These calculated values have been blurred a little, so none is exact.

With exchange and correlation described by approximate HSE06 hybrid DFT, the metastable transition level below conduction band (-3/-4) for P on Si's site next to interstitial H in HfSiO4 (I41/amd) (remark: some electrons of P_Si–H_i(-4) may be the host's own) is about 1.01 eV.
[approximate r²SCAN (VASP, relaxed)] The shift of the electron barrier for the a-Ti0.50Si0.50/Si contact with Si-site Se in the film (wide sample #5, site #12, neighbors 4 × Ti, 1 × Si) is 0.18 eV.
If you need the binding energy (positive if they attract) (between neutral defects) for a nearest-neighbor v_Cd–v_Cd pair in zinc-blende cadmium telluride (F-43m) (remark: v_Cd–v_Cd(0) can rearrange into a lower defect; the host may rearrange around v_Cd–v_Cd(0); v_Cd–v_Cd can rearrange into a lower defect), approximate HSE06 hybrid DFT gives about 0.91 eV.
The approximate r2SCAN meta-GGA data give the transition level above valence band (-1/-2) for a nearest-neighbor v_O–Al_Si pair in sinoite (disilicon dinitride oxide) (remark: at or just beyond a band edge in HSE06) as about 6.4 eV.
The value we adopt for the approximate PBE0 transition level above valence band (-1/-2) of a nearest-neighbor Hf_Al–Hf_Al pair in wurtzite aluminum nitride (P6_3mc) is about 5.85 eV.
Using approximate HSE06 hybrid DFT, we find that the binding energy (positive if they attract) (between neutral defects) for F on O's site next to Zr on Al's site in alpha-Al2O3 (R-3c) is about 1.5 eV.
For ZrSi2 deposited on 3C-SiC(001) (remark: this method failed its lab check), approximate r²SCAN with HSE06 band edges gives the hole barrier as about 2.0 eV.
For a Σ3(111) boundary in iridium containing an interstitial carbon impurity at site 1, we find the approximate r²SCAN (Ansatz, relaxing) segregation energy per defect to be -0.45 eV.
For the hole barrier from the lower sheet into the upper for a bilayer with PbI2 on top of MoO3 (remark: unreliable, as it has next to no gap; this method failed a lab check: barrier for holes), the approximate r²SCAN+rVV10 with HSE06 band edges value is -2.5 eV.
For the segregation energy per defect of the Ru grain boundary on (20-21) with interstitial hole 1 occupied by S, approximate r²SCAN (Ansatz, relaxing) yields about -1.23 eV.
The approximate r²SCAN+rVV10 with HSE06 band edges functional places the conduction offset (film less substrate) for P4/nmm CaHI(001) grown on R-3m Ba3V2O8(01-12) at -1.18 eV.
Based on approximate r²SCAN with HSE06 band edges, the electron barrier for Ni deposited on InGaP2(001) (remark: this method failed a lab check: a barrier's change between two contacts on one III–V crystal; this method failed a lab check: a barrier's change between two nitrides or other such compounds on Si or Ge) is estimated at about 0.34 eV.
Q: What is the approximate HSE06 hybrid DFT binding energy (positive if they attract) (between neutral defects) for a nearest-neighbor H_i–Be_Al pair in cubic aluminum arsenide? A: about 2.19 eV.
When a nearest-neighbor Nb_Zr–F_O pair in monoclinic zirconium dioxide is treated with approximate r2SCAN meta-GGA, the lowest energy found relative to the nearest pair (charge +2, 4.31 Å apart) is about -0.25 eV.
